Formula & Symmetry & Method & Predicted volume deformation potential of the minimum direct band gap [eV] \\
\hline
ordered Mg$_{0.25}$Zn$_{0.75}$S & Pmn2$_{1}$ & ML-r2SCAN+rVV10 & -4.61 \\
SrPbYTaO$_{6}$ & P4$_{2}$/n & ML-r²SCAN & 1.16 \\